Estimates for ideal, clean interfaces

Task: estimate the estimated r²SCAN+rVV10 result for a rhombohedral Y2C(0001)/tetragonal Co2B(211) stack.
Answer: work of separation 3.5 J/m²

Q: What does estimated r²SCAN+rVV10 give for a half-Heusler ThNiSn(110)/trigonal ZrS2(0001) stack?
A: The work of separation is 1.3 J/m².

Q: What does estimated r²SCAN+rVV10 give for a Mn5Si3-type Y5Si3(10-10)/tetragonal Sn(101) stack?
A: The work of separation is 2.3 J/m².

Q: What does estimated r²SCAN+rVV10 give for a hexagonal Be(10-10)/orthorhombic SrNbO3(100) stack?
A: The work of separation is 2.4 J/m².

Task: estimate the estimated r²SCAN+rVV10 result for a B27-TiB(001)/fcc Au(110) stack.
Answer: work of separation 3.7 J/m²

Q: What does estimated r²SCAN+rVV10 give for a rhombohedral B6P(10-11)/spinel ZnRh2O4(110) stack?
A: The work of separation is 3.5 J/m².

Task: estimate the estimated r²SCAN+rVV10 result for a tetragonal MoO2(001)/fcc Pt(100) stack.
Answer: work of separation 2.2 J/m²

Q: What does estimated r²SCAN+rVV10 give for Fd-3m PrPt2(110) on I-42d ZnSiAs2(110) (remark: this method failed a lab check: work of separation)?
A: The work of separation is 2 J/m².

Task: estimate the estimated r²SCAN+rVV10 result for a hexagonal AuSn(0001)/bcc Ta(110) stack.
Answer: work of separation 3.6 J/m²

Task: estimate the estimated r²SCAN+rVV10 result for a cubic BaMoO3(100)/hexagonal Sc5Ge3(10-10) stack.
Answer: work of separation 3 J/m²

Task: estimate the estimated r²SCAN+rVV10 result for I-43d Cu15Si4(110) on Fm-3m Co(110).
Answer: work of separation 4 J/m²

Task: estimate the estimated r²SCAN+rVV10 result for a hexagonal Be(0001)/B2 HoRh(111) stack.
Answer: work of separation 3.2 J/m²